Neural-network predictions for materials that may not exist

SrLaYO4 [P4/mbm] by ML-r²SCAN -> mean electron mass 0.80 electron masses
GaScSr [Pnma] by ML-GGA-PBEsol -> resistivity at 300 K 124 μΩ cm
Y$_{4}$B [R$\bar{3}$m] by ML-PBEsol with spin–orbit coupling -> resistivity at 300 K 106 μΩ cm
GaCuIrNi(100) slab [F$\bar{4}$3m] by ML-r²SCAN -> work function 4.57 eV